Estimated by a model fitted to DFT

Task: estimate the estimated HSE06 result for one Ge atom in place of a host W atom directly beside Mo occupying one W site in bulk 2H-WS2 (remark: shallow levels aren't counted).
Answer: ε(-1/-2) referenced to the valence band edge 0.71 eV

Task: estimate the estimated HSE06 result for the Ga_Hf-O_Hf complex in HfZrO4 [Pc] (an ordered alloy).
Answer: association energy for Ga_Hf(-1) + O_Hf(-1) → Ga_Hf–O_Hf(-2) 0.34 eV

Task: estimate the ML-estimated HSE06 result for a Cu interstitial beside an O vacancy in α-Al2O3 (remark: shallow levels aren't counted).
Answer: +4/+3 level relative to the VBM 1.54 eV

Task: estimate the estimated HSE06 result for a single Re atom replacing Mo and the Li-on-Mo substitution on neighbouring sites in 2H-MoS2 [P63/mmc] (remark: shallow levels aren't counted).
Answer: ε(0/-1) above the valence band maximum 0.26 eV

Q: What does estimated HSE06 give for the N_O-Fe_i pair in bixbyite In2O3 [Ia-3]?
A: The energy lowering upon pairing, N_O(0) + Fe_i(+1) → N_O–Fe_i(+1) is 1.36 eV.

Task: estimate the surrogate HSE06 result for a chlorine interstitial beside antimony substituting for germanium in diamond-cubic Ge [Fd-3m].
Answer: stabilization energy of the pair in Sb_Ge(+1) + Cl_i(0) + e⁻ → Sb_Ge–Cl_i(0) 0.34 eV

Q: What does ML-HSE06 give for a nearest-neighbor pair of a W atom occupying a B site and substitutional W on the B sublattice in zinc-blende BAs?
A: The binding energy with pair and constituents neutral is 0.68 eV.

Task: estimate the surrogate r2SCAN result for Ca hopping via vacancies in BN [F-43m] (zinc-blende, on B's site, paired with a vacancy of B, charge -4).
Answer: kinetic barrier to long-range diffusion 3.5 eV

Task: estimate the ML-predicted HSE06 result for the first-neighbour pair formed by substitutional Si on the P site and Mg on the Ga sublattice in 3C-GaP (remark: shallow levels aren't counted).
Answer: transition level above valence band (-1/-2) 0.65 eV

Task: estimate the ML-predicted HSE06 result for Sc(i)^+3 in fluorite CaF2.
Answer: rate-limiting migration barrier 2.53 eV

Task: estimate the estimated HSE06 result for a single Na interstitial adjacent to an interstitial Mn atom in diamond cubic Si [Fd-3m].
Answer: binding energy (positive if they attract) (between neutral defects) 0.35 eV

Task: estimate the ML-HSE result for a Sb-on-Zn substitution neighboring the vanadium interstitial in zinc-blende ZnS [F-43m].
Answer: pairing energy (positive = bound) for (Sb_Zn-vanadium_i)^{×} from Sb_Zn′ + vanadium_i^{•} 1.29 eV

Q: What does ML-estimated HSE06 give for substitutional Ca on the Si site and the S_O substitutional defect on neighbouring sites in quartz (SiO2) [P3221]?
A: The neutral-state association energy is 3.74 eV.

Task: estimate the ML-predicted HSE06 result for the first-neighbour pair formed by a single Mg atom replacing Zn and In substituting for Zn in B4 ZnO.
Answer: pair binding energy for a Fermi level at the conduction band's bottom -0.01 eV

Task: estimate the ML-HSE06 result for one Sn atom in place of a host Ti atom next to substitutional Nb on the Sr site in tetragonal SrTiO3.
Answer: E_B (neutral) -0.03 eV

Q: What does surrogate HSE06 give for the Ge-on-Ga substitution as a nearest neighbour of the V_Ga defect in zinc-blende GaAs?
A: The binding energy, neutral complex from neutral partners is 1.5 eV.

Q: What does estimated HSE06 give for one Co atom in an interstitial position and the H interstitial on neighbouring sites in ZnTe [F-43m]?
A: The pair binding energy at total charge +2 is -0.13 eV.

Q: What does surrogate HSE06 give for a complex of a C_Y substitution and substitutional Cl on the O sublattice in cubic Y2O3 [Ia-3]?
A: The binding energy (positive if they attract) (between neutral defects) is 3.48 eV.

Q: What does surrogate r2SCAN give for substitutional Cl on the Ti sublattice diffusing with a Ti vacancy in TiN [Fm-3m] (rock-salt)?
A: The kinetic barrier to long-range diffusion is 3.81 eV.

Task: estimate the surrogate HSE06 result for Bi replacing a C atom next to substitutional Cd on the Si sublattice in 4H-SiC [P63mc] (remark: shallow levels aren't counted).
Answer: ε(0/-1) above the valence band maximum 1.52 eV

Q: What does ML-HSE06 give for the N_O substitutional defect and the Be_i defect side by side in monoclinic ZrO2?
A: The binding energy (attraction positive) for N_O(+5) + Be_i(+2) → N_O–Be_i(+7) is -1.11 eV.

Q: What does ML-HSE06 give for Ge on the Sc sublattice immediately neighbouring Ta at a site normally held by Sc in cubic Sc2O3 [Ia-3] (remark: shallow levels aren't counted)?
A: The thermodynamic charge transition level (+1/0) from the valence band is 4.7 eV.

Q: What does ML-estimated r2SCAN give for the +2 state of Ca interstitial in zircon, ZrSiO4?
A: The migration barrier is 0.25 eV.

Task: estimate the surrogate HSE06 result for substitutional Mo on the Ga site immediately neighbouring N at an interstitial site in β-Ga2O3.
Answer: binding energy (positive if they attract) (Mo_Ga(+2) + N_i(+2) → Mo_Ga–N_i(+4)) -1.24 eV

Q: What does ML-r2SCAN give for interstitially diffusing Co in the +1 charge state in Cu2O [Pn-3m] (cuprite)?
A: The energy barrier for diffusion (excluding formation) is 0.62 eV.

Q: What does ML-estimated HSE06 give for C on Si's site next to P on N's site in β-Si3N4 (remark: shallow levels aren't counted)?
A: The transition level above valence band (+2/0) is 1.18 eV.

Q: What does ML-predicted HSE06 give for the Cl_C-Cl_i pair in diamond (C)?
A: The binding energy (positive if they attract) (Fermi level at the conduction band's bottom) is 3.18 eV.

Task: estimate the ML-r2SCAN result for migration of interstitial Ru in TiO2 [I41/amd] (anatase, charge +3).
Answer: migration barrier 1.4 eV

Task: estimate the ML-predicted HSE06 result for the 1NN complex of Y on the In sublattice with the As-on-In substitution in zinc-blende InP.
Answer: charge-conserving binding energy for As_In(+2) + Y_In(0) → As_In–Y_In(+2) 0.11 eV

Q: What does surrogate HSE06 give for the Al_i defect with substitutional Mg on the Al site as its nearest neighbour in 2H-AlN?
A: The binding energy (positive if they attract) (between neutral defects) is 5.43 eV.

Q: What does ML-estimated HSE06 give for a complex of Mg at a W site and a V_W vacancy in 2H-WSe2 [P63/mmc]?
A: The equilibrium binding energy at mid-gap is 1.32 eV.

Q: What does ML-HSE06 give for a nearest-neighbor pair of Ta replacing a Hf atom and Hf substituting for Si in hafnon, HfSiO4?
A: The binding energy with pair and constituents neutral is 0.46 eV.